Approximate values: calculated results with some random noise added.

The value we adopt for the approximate PBE0 (+2/+1) defect level above the top of the valence band of the C-Hf pair (C<sub>O</sub>–Hf<sub>Ga</sub>) in monoclinic Ga<sub>2</sub>O<sub>3</sub> (remark: the host may rearrange around C_O–Hf_Ga(+2)) is 2.0 eV.
For the ΔE for impurity transfer (bulk Si → bulk Si<sub>0.5</sub>Ge<sub>0.5</sub>) for Bi in place of Ge or Si at the interface of Si0.5Ge0.5 on Si(001) (1.69×10¹⁴ per cm²) (remark: the alloy is an ordered stand-in), the approximate HSE06 value is about 0.20 eV.
Our approximate r2SCAN estimate of the activation energy for diffusion for vanadium migration by the vacancy mechanism in Pt (Fm-3m, fcc, on Pt's site, paired with a vacancy of Pt) (remark: In r2SCAN the guest polarises the host, so that the supercell has 14 Bohr magnetons at the lowest form, and 4 at the saddle) is 2.36 eV.
For the Be-O pair (Be<sub>Ga</sub>–O<sub>As</sub>) in GaAs (remark: the host may rearrange around Be_Ga–O_As(-2)), the metastable (-1/-2) defect level below the bottom of the conduction band expected from approximate HSE06 is 0.36 eV.
We report the approximate HSE06 highest transition state energy for dopant hopping for diffusion of the C<sub>O</sub>-V<sub>O</sub> complex in anatase TiO<sub>2</sub> (q=0) as 1.29 eV.
Q: What is the approximate PBE0 association energy ((Hf<sub>Al</sub>–Sr<sub>La</sub>)<sup>+2</sup> from Hf<sub>Al</sub><sup>+1</sup> + Sr<sub>La</sub><sup>+1</sup>, positive if bound) for the Hf-Sr pair (Hf<sub>Al</sub>–Sr<sub>La</sub>) in rhombohedral AlLaO<sub>3</sub> (R-3c)? A: -0.34 eV.
Here the energy on the N site in the first atomic layer of Al<sub>0.25</sub>Ga<sub>0.75</sub>N relative to the main interface site for substitutional As on the N site at the Al<sub>0.25</sub>Ga<sub>0.75</sub>N/GaN(0001) interface (2.85×10¹⁴ cm⁻²) is given by approximate r2SCAN as about 0.1 eV.
Going by approximate HSE06+SOC, the conduction band offset (second layer relative to the first layer) for GaAs0.375Sb0.625/In0.75Ga0.25As on InP0.875Sb0.125(001) should be about -0.47 eV.
Going by approximate r2SCAN with hybrid band edges, the conduction band offset (insulator relative to the semiconductor) for amorphous Al0.6Zr0.4O1.03N0.44 on GaN (remark: a learned potential made the glass; this method failed a lab check: barrier for electrons) should be about 1.42 eV.
